Values estimated by a neural network for materials that may not exist (not simulated directly).

yttrium disulfide [Immm, #71] was studied in ML-r2SCAN+rVV10, where its density equals 3.65 g/cm³. Within ML-r2SCAN meta-GGA, K<sub>8</sub>Rb<sub>16</sub>Ga<sub>7</sub>Ge<sub>32</sub>B [P2<sub>1</sub>/c, #14] is found to have a cohesive energy of 2.90 eV/atom. Within ML-r2SCAN meta-GGA, Sr3Al2Ni2Pt2 [P21] is found to have a reflectance (450 nm) of 48.5 %. TlCu6O8I [Fm-3m] was studied in ML-r2SCAN meta-GGA, where its spin polarisation at Fermi level equals 97 %. Within ML-r2SCAN meta-GGA, Ca4LiCr5 [P4/mmm] is found to have a permittivity at 633 nm (ε1) of -1.5. Ba<sub>16</sub>Ca<sub>2</sub>Bi<sub>3</sub>Pt<sub>3</sub>Au<sub>3</sub> [Cm, #8] was studied in ML-r2SCAN meta-GGA, where its interband ε2 (2 eV) equals 7.8. Within ML-r2SCAN meta-GGA, SrPd<sub>4</sub>Si [Cmcm, #63] is found to have an interband ε2 (5 eV) of 4.58. Within ML-r2SCAN meta-GGA, a neutral vacancy on the O sublattice (V<sub>O</sub>) in stillwellite-type barium borophosphate is found to have a change of the net moment by a vacancy of 0.000 μB.